Wherever a method is named below, the value is a machine-learned estimate of what it would give, not a calculation or measurement. Some random noise has been added.

In this work, the neutral-pair binding energy (positive when the pair is more stable than its separate neutral parts) for Te on the Ge sublattice in the first coordination shell of a single Li atom replacing Ge in Ge (Fd-3m) at the ML-estimated HSE06 level is 2.52 eV.
In the ML-estimated HSE06 description of the Ru interstitial and substitutional C on the Si site on neighbouring sites in SiGe (remark: all defects neutral), the defect-defect binding energy is -0.19 eV.
With ML-estimated HSE06, the pair binding energy for an extra C atom between lattice sites in the first coordination shell of Mn at an interstitial site in SiGe, ordered as zinc blende (the real alloy is random) (remark: all defects neutral) is about 1.44 eV.
For the Mn_i defect bound to a vacancy with one C on neighbouring lattice sites in Ge (Fd-3m), the neutral-interstitial binding energy expected from ML-estimated HSE06 is 4.5 eV.
We report the ML-estimated HSE06 binding energy (separated minus paired, all defects neutral) for a pair of adjacent defects in Ge comprising the Mg_Ge substitutional defect and the Na interstitial as about 1.71 eV.
In ML-estimated HSE06, the pairwise binding energy associated with an extra Cu atom between lattice sites directly beside the H_Ge substitutional defect in SiGe (F-43m) (remark: all defects neutral) is 2.9 eV.
The ML-estimated HSE06 functional places the defect-defect binding energy for a single O atom replacing Si paired with Ag substituting for Si at nearest-neighbour distance in silicon (remark: all defects neutral) at 2.03 eV.
The entry for an extra vanadium atom between lattice sites directly beside C on a host lattice site in Ge records the ML-estimated HSE06 binding energy (drop in energy from two distant neutral defects to one neutral pair) as 1.4 eV.
ML-estimated HSE06 puts the defect-pair binding energy (all species neutral, positive for attraction) for SiGe containing As substituting for Si and the Br_Si substitutional defect as nearest neighbours at about 0.71 eV.
